Machine-learning estimates, not calculations

According to ML-estimated r2SCAN+rVV10, tetragonal BaMoO4 (001) on orthorhombic SiS2 (010) has an ideal work of separation (W_sep) of 0.33 J/m^2.
According to ML-estimated r2SCAN+rVV10, Immm CsS(101) on R-3m SnSb2Te4(0001) has an ideal work of separation (W_sep) of 0.23 J/m^2.
At the ML-estimated r2SCAN+rVV10 level, hexagonal PdTe (10-10) on trigonal Ni2In3 (01-11) shows an ideal work of separation (W_sep) of 1.43 J/m^2.
At the ML-estimated r2SCAN+rVV10 level, monoclinic Ba3P14 (010) on rhombohedral MgAl2Se4 (0001) shows an ideal work of separation (W_sep) of 0.16 J/m^2.
At the ML-estimated r2SCAN+rVV10 level, orthorhombic SrSnO3 (101) on α-NdB3O6 (10-1) shows an ideal work of separation (W_sep) of 1.42 J/m^2.
At the ML-estimated r2SCAN+rVV10 level, Fm-3m Yb(111) on F-43m AlP(111)A (remark: this method failed a lab check: work of separation) shows an ideal work of separation (W_sep) of 1.78 J/m^2.
According to ML-estimated r2SCAN+rVV10, Pna21 ZnSiN2(100) on P63mc GaN(10-10) has an ideal work of separation (W_sep) of 3.97 J/m^2.
At the ML-estimated r2SCAN+rVV10 level, cubic SrMg (110) on hexagonal MnTe (0001) (remark: this method failed a lab check: work of separation) shows an ideal work of separation (W_sep) of 1.11 J/m^2.
According to ML-estimated r2SCAN+rVV10, tetragonal Hf2Ge (101) on tetragonal CoSn2 (101) has an ideal work of separation (W_sep) of 2.88 J/m^2.
At the ML-estimated r2SCAN+rVV10 level, Ir (001)/SrO (110) (remark: this method failed a lab check: a work of adhesion's change between two substrates) shows a separation work of 1.84 J/m^2.
According to ML-estimated r2SCAN+rVV10, trigonal Co2AlSi2 (01-11) on tetragonal CuGaSe2 (110) (remark: this method failed a lab check: work of separation) has an ideal work of separation (W_sep) of 1.13 J/m^2.
According to ML-estimated r2SCAN+rVV10, cubic CoSi (100) on cubic AuZn (110) has an ideal work of separation (W_sep) of 2.41 J/m^2.
According to ML-estimated r2SCAN+rVV10, Pm-3n Nb3Ge(100) on Pm-3m LaPd3(100) has an ideal work of separation (W_sep) of 4.41 J/m^2.
At the ML-estimated r2SCAN+rVV10 level, cubic Ge (100) on monoclinic TaON (111) shows an ideal work of separation (W_sep) of 1.2 J/m^2.
At the ML-estimated r2SCAN+rVV10 level, hcp Er (10-11) on hexagonal MoTe2 (0001) (remark: this method failed a lab check: work of separation) shows an ideal work of separation (W_sep) of 1.75 J/m^2.
According to ML-estimated r2SCAN+rVV10, kesterite Cu2ZnSnS4 (100) on orthorhombic K2Se3 (010) has an ideal work of separation (W_sep) of 0.55 J/m^2.
According to ML-estimated r2SCAN+rVV10, R-3m RbNdS2(10-11) on Pnma Sb2S3(101) has an ideal work of separation (W_sep) of 0.47 J/m^2.
According to ML-estimated r2SCAN+rVV10, Mo (110)/YSi (111) (remark: this method has passed no lab check, and failed one on pairs that react) has a separation work of 3.25 J/m^2.
At the ML-estimated r2SCAN+rVV10 level, Pmmn Ag3Sn(001) on I4/mmm VNi3(001) shows an ideal work of separation (W_sep) of 2.92 J/m^2.
At the ML-estimated r2SCAN+rVV10 level, cubic TaIr3 (111) on monoclinic SrGa4O7 (100) (remark: this method failed a lab check: work of separation) shows an ideal work of separation (W_sep) of 2.5 J/m^2.
According to ML-estimated r2SCAN+rVV10, Fm-3m VN(100) on Pm-3m RuAl(100) has an ideal work of separation (W_sep) of 5.37 J/m^2.
According to ML-estimated r2SCAN+rVV10, bcc W (100) on cubic LiCl (100) (remark: this method failed a lab check: work of separation) has an ideal work of separation (W_sep) of 0.67 J/m^2.
At the ML-estimated r2SCAN+rVV10 level, hexagonal BN (0001) on rhombohedral CdCN2 (01-12) shows an ideal work of separation (W_sep) of 0.42 J/m^2.
According to ML-estimated r2SCAN+rVV10, Pt3Sn (111)/CoSi (001) (remark: this method has passed no lab check, and failed one on pairs that react) has a separation work of 3.29 J/m^2.